These calculated values have been blurred a little, so none is exact.

The table lists the approximate r2SCAN segregation energy per defect for a Σ11(332) grain boundary in Cu with O in hole 2 and S for its tight atom as about -0.3 eV.
For reference, the approximate r2SCAN segregation energy (from the interior of Si) for arsenic substituted for germanium or silicon at the interface of Si$_{0.5}$Ge$_{0.5}$ grown on Si(111) (1.95×10¹⁴ per cm²) (remark: the alloy is an ordered stand-in) is -0.02 eV.
For P63/m Si3N4(11-20) on C2/m HgCdO2(010), we find the approximate r²SCAN+rVV10 with HSE06 band edges valence offset (film less substrate) to be about 0.7 eV.
We consider the Te-on-P substitutional defect at the interface of In$_{0.5}$Al$_{0.5}$P on (001)-oriented In$_{0.5}$Ga$_{0.5}$P (1.55×10¹⁴ per cm²), for which the approximate HSE06 segregation energy (from the interior of In0.5Al0.5P) is -0.05 eV.
The energy relative to the main interface site (in place of Al, in the interior of Al0.5Ga0.5As) obtained with approximate HSE06 for B replacing Al or Ga at the interface of Al$_{0.5}$Ga$_{0.5}$As grown on GaAs(001) (1.56×10¹⁴ per cm²) is about 0.04 eV.
Question: For CdSe0.25Te0.75/Hg0.5625Mg0.4375Te on CdSe0.25Te0.75(001), what is the electron barrier from the first layer into the second in approximate HSE06 with spin–orbit coupling? Answer: 0.0 eV.
